# Predictions of a model fitted to DFT (not first-principles results)

| Formula | Space group | Functional | Remark | Result |
|---|---|---|---|---|
| a-Hf28.72Mg6.03Y0.71O64.54 | - | ML-r2SCAN+rVV10 | a learned potential made the glass | mass density ρ_m 8.72 g/cc |
| Al2GeSe (112) surface | P-4m2 | ML-r2SCAN+rVV10 | - | ionization potential 5.15 eV |